Machine-learning estimates, not calculations

Calculations on ZnGeP$_{2}$(110) with a Fe$_{3}$Si(110) overlayer with ML-estimated r2SCAN+rVV10 (remark: this method failed a lab check: work of separation) yield a work of separation of 2.35 J/m².
With ML-estimated r2SCAN+rVV10, we obtain for Pm-3m Cu3Au(100) on I4/mmm ZrH2(112) a work of separation of 2.46 J/m².
With ML-estimated r2SCAN+rVV10, we obtain for AlN(10-10) with a SnTe(100) overlayer a work of separation of 0.98 J/m².
Calculations on Bi$_{2}$O$_{2}$S(021) with a NbAs(001) overlayer with ML-estimated r2SCAN+rVV10 (remark: this method failed a lab check: work of separation) yield a work of separation of 2.08 J/m².
With ML-estimated r2SCAN+rVV10, we obtain for RbSmO$_{2}$(10-14) with a Sb$_{2}$S$_{3}$(100) overlayer a work of separation of 0.47 J/m².
With ML-estimated r2SCAN+rVV10, we obtain for Ga$_{2}$AsP(001) [zincblende (100)] with an YIr$_{2}$(100) overlayer (remark: this method failed a lab check: work of separation) a work of separation of 3.37 J/m².
Calculations on KF(100) with a TiB(001) overlayer with ML-estimated r2SCAN+rVV10 (remark: this method failed a lab check: work of separation) yield a work of separation of 0.81 J/m².
With ML-estimated r2SCAN+rVV10, we obtain for Zn$_{2}$V$_{2}$O$_{7}$(021) with an In$_{2}$Ge$_{2}$O$_{7}$(010) overlayer a work of separation of 0.45 J/m².
With ML-estimated r2SCAN+rVV10, we obtain for Ti$_{3}$AlC(111) with an Ag$_{3}$Sn(100) overlayer a work of separation of 2.9 J/m².
With ML-estimated r2SCAN+rVV10, we obtain for P-6m2 MoP(0001) on I4/mcm Ta2Si(211) a work of separation of 5.01 J/m².
Calculations on P6/mmm BaAg5(0001) on R-3 CaSnF6(11-20) with ML-estimated r2SCAN+rVV10 (remark: this method failed a lab check: work of separation) yield a work of separation of 0.83 J/m².
Calculations on Ti$_{3}$AlC$_{2}$(0001) with a Co$_{2}$FeGa(111) overlayer with ML-estimated r2SCAN+rVV10 yield a work of separation of 4.95 J/m².
Calculations on NbAs(001) with an YB$_{12}$(100) overlayer with ML-estimated r2SCAN+rVV10 yield a work of separation of 4.24 J/m².
With ML-estimated r2SCAN+rVV10, we obtain for the Ta$_{3}$N$_{5}$(011) (pseudobrookite type)–Ce(001) interface (remark: this method failed its lab check) a work of separation of 2.95 J/m².
Calculations on Cmcm NiB(010) on Fd-3m Fe3O4(100) with ML-estimated r2SCAN+rVV10 yield a work of separation of 2.28 J/m².
Calculations on InP(100) with an YCu$_{5}$(0001) overlayer with ML-estimated r2SCAN+rVV10 (remark: this method failed a lab check: work of separation) yield a work of separation of 2.63 J/m².
Calculations on YCuO$_{2}$(11-20) with a Ti$_{2}$N(210) overlayer with ML-estimated r2SCAN+rVV10 (remark: this method failed a lab check: work of separation) yield a work of separation of 2.18 J/m².
With ML-estimated r2SCAN+rVV10, we obtain for GaAs(110) with a CdSiAs$_{2}$(101) overlayer a work of separation of 0.7 J/m².
With ML-estimated r2SCAN+rVV10, we obtain for TbTe(100) with an IrO$_{2}$(101) overlayer a work of separation of 2.54 J/m².
With ML-estimated r2SCAN+rVV10, we obtain for BAs(110) with a Nb$_{3}$Si$_{2}$(110) overlayer (remark: this method failed a lab check: work of separation) a work of separation of 3.76 J/m².
Calculations on P42/mnm Ti2N(111) on Fm-3m Pd(110) with ML-estimated r2SCAN+rVV10 yield a work of separation of 4.87 J/m².
With ML-estimated r2SCAN+rVV10, we obtain for SnF$_{4}$(001) with a SrMg$_{2}$Sb$_{2}$(0001) overlayer a work of separation of 0.77 J/m².
With ML-estimated r2SCAN+rVV10, we obtain for Y$_{4}$C$_{5}$(010) with a V(110) overlayer a work of separation of 4.3 J/m².
With ML-estimated r2SCAN+rVV10, we obtain for Rb$_{2}$CaH$_{4}$(001) with an α-W(110) overlayer (remark: this method failed a lab check: work of separation) a work of separation of 0.66 J/m².